Surrogate-model predictions

formula & theory & remark & interfacial work of separation [J/m2] \\
\hline
CoGa(110) on top of WS$_{2}$(0001) & surrogate r²SCAN+rVV10 & this method failed a lab check: work of separation & 0.56 \\
Rh(111) on top of rutile-type TiO$_{2}$(100) & surrogate r²SCAN+rVV10 & this method failed a lab check: a work of adhesion's change between two substrates & 1.14 \\
P63/mmc NbSe2(0001) on Fm-3m KH(100) & surrogate r²SCAN+rVV10 & this method failed a lab check: work of separation & 0.44 \\
TaN(11-20) (P-6m2) on top of Ni$_{3}$Si(111) & surrogate r²SCAN+rVV10 & - & 3.87 \\
Cu(111) on top of MgV$_{2}$O$_{6}$(001) & surrogate r²SCAN+rVV10 & this method failed a lab check: work of separation & 0.84 \\
Nb$_{2}$C(201) on top of Ar(110) & surrogate r²SCAN+rVV10 & this method failed a lab check: work of separation & 0.19 \\
LiI(110) on top of Zn$_{2}$V$_{2}$O$_{7}$(110) & surrogate r²SCAN+rVV10 & - & 0.57 \\
I-42d CuAlTe2(110) on I-43d Th3P4(110) & surrogate r²SCAN+rVV10 & - & 1.16 \\